Estimates for ideal, clean interfaces

## Pm-3m HfIr3(100) on Pnma Ru2Si(001)
ML-estimated r2SCAN+rVV10 results
work per unit area to separate the interface into two free surfaces: 4.89 J/m^2